These calculated values have been blurred a little, so none is exact

We ran approximate r2SCAN on As_N with a neighbouring V_N [+1] in BN [F-43m] (zinc-blende) and found that its migration barrier (in all three dimensions) is 7.32 eV.
When Li in interstitial configuration carrying total charge +1 in GaSb (zinc-blende) is calculated with approximate r2SCAN, the activation energy for migration (in all three dimensions) is 0.65 eV.
When N_As bound to a nearest-neighbour As vacancy in the +1 charge state in zinc-blende AlAs is calculated with approximate r2SCAN, the migration energy (in all three dimensions) is 2.85 eV.
When diffusing Mo interstitials in the +3 charge state in ZnSe [F-43m] (zinc-blende, unpaired electrons: 3) is calculated with approximate r2SCAN, the hopping barrier for long-range diffusion (in all three dimensions) is 1.59 eV.
We ran approximate r2SCAN on the +2 state of interstitial Mn in GaAs [F-43m] (zinc-blende, unpaired electrons: 5) and found that its diffusion barrier (in all three dimensions) is 0.77 eV.
When Ge_int with charge +4 in Al2O3 [C2/m] (θ-phase) is calculated with approximate r2SCAN (remark: In r2SCAN a form with the displaced host atom further from the guest, or the host further rearranged, lies up to 0.2 eV below the lowest compact form), the kinetic barrier to long-range diffusion (along [0 1 0]) is 1.29 eV.
When interstitial Ge in the +2 charge state in cuprite Cu2O is calculated with approximate r2SCAN, the diffusion barrier (in all three dimensions) is 0.33 eV.
We ran approximate HSE06 on In migration by the vacancy mechanism in GeO2 [P42/mnm] (rutile, on Ge's site, paired with a vacancy of Ge, charge -5) (remark: The guest and the vacancy have formal charges of one sign, so they may repel, and be kept together only by the definition) and found that its migration barrier (along [1 -1 0]) is 3.08 eV.
We ran approximate r2SCAN on interstitial Sb in charge state -1 in GaN (wurtzite) (remark: In r2SCAN a form with the displaced host atom further from the guest, or the host further rearranged, lies up to 0.3 eV below the lowest compact form) and found that its migration barrier (within the (0 0 1) plane) is 2.45 eV.
We ran approximate HSE06 on Zr(La) diffusing via V(La) in the -2 charge state in La2O3 (hexagonal) and found that its migration barrier (within the (0 0 1) plane) is 2.1 eV.
We ran approximate r2SCAN on Zn-site Cd with an adjacent Zn vacancy carrying total charge -2 in ZnO (wurtzite) and found that its migration energy (in all three dimensions) is 1.03 eV.
We ran approximate HSE06 on Ta atom at an interstitial site with charge +4 in SiC (3C, unpaired electrons: 1) and found that its hopping barrier for long-range diffusion (in all three dimensions) is 2.69 eV.
When Si_i^+2 in bulk 2H-WS2 is calculated with approximate r2SCAN (remark: r2SCAN's barrier changed by -0.11 eV from the smaller supercell to the larger, so it may not be converged in the cell's size), the kinetic barrier to long-range diffusion (within the (0 0 1) plane) is 1.04 eV.
We ran approximate r2SCAN on Ga(i)(+1) in Y2O3 [Ia-3] (bixbyite) and found that its long-range migration barrier (in all three dimensions) is 0.03 eV.
When Ge interstitial, q = +2 in rock-salt MgO is calculated with approximate r2SCAN, the energy barrier for diffusion (excluding formation) (in all three dimensions) is 1.79 eV.
We ran approximate HSE06 on the Zn interstitial, q = +2 in SnO2 (rutile) (remark: The lowest form's or the saddle's largest moves, in the smaller cell and then in HSE06, add up to over 0.8 Å, so HSE06's value is less sure) and found that its migration enthalpy (along [0 0 1]) is 0.34 eV.